A fitted model's guesses for known or invented materials:

We ran ML-r²SCAN+U on CrWO3 in R-3 and found that its splitting between the top valence band and the next same-spin band is 0.02 eV.
We ran ML-r²SCAN+U on CrBiO₄ in P1̄ and found that its splitting between the top valence band and the next same-spin band is 0.13 eV.
When Mo₁₇O₂₄ in R3̄ is calculated with ML-r²SCAN+U, the splitting between the top valence band and the next same-spin band is 0.01 eV.
We ran ML-r²SCAN+U on CoLuO₄ in I4₁/a and found that its splitting between the top valence band and the next same-spin band is 0.01 eV.
When Cs₃Mo₄O₁₆Fe₃ in P1 is calculated with ML-r²SCAN+U, the splitting between the top valence band and the next same-spin band is 0.68 eV.
When NaIn2NpBr6 in C2/m is calculated with ML-r²SCAN+rVV10, the splitting between the top valence band and the next same-spin band is 0.03 eV.
When Ru₄V₄Ca₃SrNa₄O₂₄ in P1̄ is calculated with ML-r²SCAN+U, the splitting between the top valence band and the next same-spin band is 0.03 eV.
When LaScMn2O6 in Pmc21 is calculated with ML-r²SCAN+U, the splitting between the top valence band and the next same-spin band is 0.25 eV.